Neural-network predictions (not calculations)

When BaSrCd2Te2O2 (001) in #2 is calculated with ML-DFT-r2SCAN, the valence band maximum below the vacuum level is 4.95 eV. We ran ML-r2SCAN+rVV10 on C4H13K5O16P2 in C2/c and found that its effective mass of holes is 28.2 m_0. We ran ML-r2SCAN and r2SCAN+rVV10 on Cd3TeS2 in #43 and found that its static εr is 9.8. We ran ML-r2SCAN+rVV10 with HSE06 band edges on RbI(100)/La2Si2O7(001) and found that its VBM of the film relative to the substrate is 1.27 eV. We ran ML-DFT-r2SCAN on Hf5B6 in #65 and found that its intraband plasma energy at the r2SCAN level is 4.37 eV. We ran an ML model of a learned potential on amorphous As90Sr10 oxynitride with 16% N and found that its ρ is 3.98 g/cm^3. We ran ML-r2SCAN+rVV10 on Ag(001) on MoC(10−11) (tungsten carbide structure) (remark: this method failed a lab check) and found that its work of separation is 2.33 J/m^2. When Zr3MnRu8 in R3m is calculated with ML-DFT-r2SCAN, the plasma frequency ωp is 3.08 eV. We ran ML-DFT-r2SCAN on Zr2AgN in #63 and found that its K0 is 151 GPa. When LiSrPO4 in #2 is calculated with ML-DFT-r2SCAN, the predicted Eg is 6.09 eV. We ran ML-DFT-r2SCAN on RbF in #225 and found that its static εr is 6.18. When the point defect Be_i in argyrodite Ag7PS6 (growth conditions giving the lowest defect formation energy) is calculated with ML-r2SCAN with HSE06 band edges (remark: further charges may be stable), the defect formation energy at mid-gap is 1.72 eV. We ran ML-HSE06 + spin-orbit coupling on the In0.5625Al0.4375As0.875P0.125/In0.25Al0.125Ga0.625As0.1875Sb0.8125 heterojunction on CdTe(001) (remark: this method failed a lab check) and found that its VBM of the first layer relative to the second layer is -0.45 eV. When Sc3Ta4Nb4 in C2/m is calculated with ML-DFT-r2SCAN, the plasma frequency ωp is 3.27 eV. When Li2MgCl4 in #74 is calculated with ML-r2SCAN+rVV10, the effective mass of holes is 2.62 m_0. We ran ML-DFT-r2SCAN on the neutral point defect Va_Ca in Ca3NpO6 in #148 (Ca-rich) and found that its E_form is 9.54 eV. We ran ML-DFT-r2SCAN on a largely disordered Zr3Pt gate on amorphous HfO2 (remark: a learned potential made the glass; this method failed a lab check) and found that its effective workfunction Φ_eff is 3.56 eV. We ran ML-DFT-r2SCAN on LaSmFe2Ge4 in #38 and found that its plasma frequency ωp is 2.09 eV. When amorphous YN0.14O1.29 on GaN is calculated with ML-r2SCAN with hybrid band edges (remark: a learned potential made the glass; this method failed a lab check), the conduction band offset (CBO, barrier for electrons) is 1.22 eV. When the point defect Va_N in Be3N2 in #160 is calculated with ML-r2SCAN with HSE06 band edges (remark: further charges may be stable), the (1+/0) defect level above the top of the valence band is 3.68 eV. We ran ML-r2SCAN+rVV10 on Ni(001) on SrO-ended SrTiO3(001) (cubic perovskite structure) (remark: this method failed a lab check) and found that its work of separation is 1.19 J/m^2. When Hg7Mg8NiS16 in P1 is calculated with ML-DFT-r2SCAN, the E_form is -0.91 eV/atom. When monolayer MoSSe (Se side down) on HfSiS is calculated with ML-r2SCAN+rVV10 with HSE06 band edges (remark: this method failed a lab check), the electron barrier height is 1.17 eV. We ran ML-r2SCAN+rVV10 on Sr3CaSiGe3As8 (101) in #122 and found that its γ_surf is 0.73 J/m^2.